Learned estimates of DFT results for possibly hypothetical materials.

Within ML-r2SCAN meta-GGA, Hf2NbPt5Rh8Sc6 in P4/mmm is found to have a plasma energy of 4.24 eV.
Within ML-HSE06 hybrid DFT, amorphous Al56Si24Mg20 oxide (remark: a learned potential made the glass) is found to have an estimated band gap including tail states of 5.24 eV.
non-crystalline yttrium tantalum oxynitride (Y0.54Ta0.46O1.524N0.29) was studied in ML-r2SCAN meta-GGA (remark: a learned potential made the glass), where its estimated band gap including tail states equals 3.26 eV.
a Cr2AlC(10-10) [P63/mmc] contact on AlGaN2(010) [Pmc21] [wurtzite (10-10)] was studied in ML-r2SCAN+rVV10 with HSE06 band edges (remark: this method failed a lab check), where its n-SBH equals 1.91 eV.
Ba2TmInSe5 in Cmc21 was studied in ML-r2SCAN meta-GGA, where its electronic contribution to the dielectric constant equals 6.10.
non-crystalline Ge0.5Se0.45As0.05 was studied in ML-r2SCAN+rVV10 (remark: a learned potential made the glass), where its modulus of elasticity in tension equals 33.1 GPa.
a (10-10)-oriented GaSiSr surface in P63/mmc was studied in ML-r2SCAN meta-GGA, where its electron work function equals 2.97 eV.
RuSn2Ta6 in P-62m was studied in ML-r2SCAN meta-GGA, where its plasma energy equals 3.25 eV.
The (110) surface of Na3SbO3 in I-43m (from the bulk band edges) was studied in ML-r2SCAN meta-GGA, where its ionization potential equals 4.81 eV.
Within ML-r2SCAN with HSE06 band edges, PtGa2 on Ga2AsSb(001) (remark: this method failed a lab check) is found to have an n-SBH of 0.23 eV.
ZrRu2 on 3C-SiC(110) was studied in ML-r2SCAN with HSE06 band edges (remark: this method failed a lab check), where its n-SBH equals 0.52 eV.
Within ML-r2SCAN meta-GGA, BPtSm in P63/mmc is found to have an intrinsic resistivity at 300 K of 38.8 μΩ cm.
Within ML-r2SCAN meta-GGA, non-crystalline Zn0.6Sn0.28Zr0.12O1.4 (remark: a learned potential made the glass) is found to have a static relative permittivity of 15.6.
Within ML-r2SCAN meta-GGA, Na4O5W in C2/m (remark: without LO-TO splitting) is found to have a highest optical phonon frequency at Γ of 795 1/cm.
Within ML-TASK, ClF7H16N8Zn8 in P1 is found to have an estimated energy gap of 5.13 eV.
Within ML-r2SCANh, Ba4CO9Tl2 in Cm is found to have an enthalpy of formation of -2.09 eV per atom.
Within ML-r2SCAN+rVV10, Rb3HgCl5 in I4/mcm (remark: without LO-TO splitting) is found to have a highest optical phonon frequency at Γ of 278 1/cm.
Within ML-r2SCAN, quasi-harmonic to first order, O12Ti3Y4 in R-3 is found to have a mean linear thermal expansion coefficient at 300 K from r2SCAN of 9.7 ppm/K.
amorphous Fe88Ge9Ca3 oxide was studied in ML-r2SCAN+rVV10 (remark: a learned potential made the glass), where its modulus of elasticity in tension equals 97 GPa.
Within ML-r2SCAN+rVV10, C4H6PtS6 in P21/c is found to have a m_h of 2.91 m_e.
The (001) surface of SrGaF5 in P212121 was studied in ML-r2SCAN meta-GGA, where its ionization potential equals 8.34 eV.
Within ML-r2SCAN meta-GGA, ordered LaIn0.5Al0.5 in Imm2 is found to have an average linear thermal expansion coefficient at 300 K of 11.9 ppm/K.
In4Se3S in Pmn21 was studied in ML-HSE06 hybrid DFT, where its electronic contribution to the dielectric constant equals 6.71.
Within ML-r2SCAN meta-GGA, Co3Mg6O20SnY3 in P2/c is found to have a total (electronic + ionic) dielectric constant of 19.5.